Estimates for ideal, clean interfaces

[ML-r²SCAN+rVV10] monoclinic Nb₂Se₃(101̄) covered by body-centered cubic Na(110): interface separation energy = 1.16 J/m^2
[ML-r²SCAN+rVV10] rhombohedral NaHoS₂(0001) covered by orthorhombic Pd₃Te₂(110) (remark: this method failed a lab check: work of separation): interface separation energy = 0.69 J/m^2
[ML-r²SCAN+rVV10] Pm-3m ScPt(110) on Pnma Sb2S3(100) (remark: this method failed a lab check: work of separation): interface separation energy = 1.85 J/m^2
[ML-r²SCAN+rVV10] rhombohedral NiBr₂(0001) covered by wurtzite-stannite Cu₂MgSiS₄(010): interface separation energy = 0.27 J/m^2